Rough figures, taken from calculations and perturbed at random

We ran approximate r2SCAN on Ar_i(0) in BN (F-43m) (zinc-blende) and found that its energy barrier for diffusion (excluding formation) (in all three dimensions) is 0.76 eV. When interstitial N diffusion in InGaAs2 (P-4m2) (ordered zinc-blende, charge 0, unpaired electrons: 1) is calculated with approximate HSE06 (remark: In r2SCAN, at the highest saddle, a mostly filled level lies 0.45 eV above the host's conduction edge, so with that method's gap the defect may not hold this charge there), the rate-limiting migration barrier (within the (0 0 1) plane) is 0.6 eV. When the +2 state of interstitially diffusing Ca in SiGe (ordered zinc-blende) is calculated with approximate r2SCAN, the hopping barrier for long-range diffusion (in all three dimensions) is 1.82 eV. We ran approximate r2SCAN on Fe in interstitial configuration in the +1 charge state in Ge (Fd-3m) (diamond-cubic, unpaired electrons: 3) (remark: The search reached its limit of time before it had tried every likely hop, so a lower path is likelier than usual) and found that its kinetic barrier to long-range diffusion (in all three dimensions) is 0.09 eV. When interstitial Ca [+2] in Y2O3 (bixbyite) is calculated with approximate HSE06, the activation energy for migration (in all three dimensions) is 1.93 eV. We ran approximate r2SCAN on the +1 state of Al in interstitial configuration in α-quartz SiO2 and found that its rate-limiting migration barrier (along [0 0 1]) is 1.29 eV. We ran approximate r2SCAN on Pt in interstitial configuration, q = 0 in rhombohedral LaAlO3 and found that its migration barrier (in all three dimensions) is 1.22 eV. We ran approximate HSE06 on migration of interstitial Fe in AlAs (F-43m) (zinc-blende, charge 0, unpaired electrons: 2) and found that its energy barrier for diffusion (excluding formation) (in all three dimensions) is 0.69 eV. When W on interstitial sites with charge 0 in 4H-SiC is calculated with approximate HSE06, the migration energy (within the (0 0 1) plane) is 3.05 eV. When P migration by the interstitial mechanism in ZnSe (F-43m) (zinc-blende, charge +1) is calculated with approximate HSE06, the migration barrier (in all three dimensions) is 0.56 eV. When interstitial W atoms in the +4 charge state in anatase TiO2 is calculated with approximate HSE06, the migration barrier (in all three dimensions) is 2.4 eV. When the +2 state of vacancy-assisted S on O sites (with V_O) in litharge-type SnO is calculated with approximate r2SCAN, the kinetic barrier to long-range diffusion (within the (0 0 1) plane) is 0.27 eV.